Output of a DFT surrogate for known or invented materials (not simulated directly).

Calculations on the AlP (001)/ScCu interface with ML-r²SCAN with HSE06 band edges (remark: this method failed a lab check) yield a φ_Bn of 0.3 eV.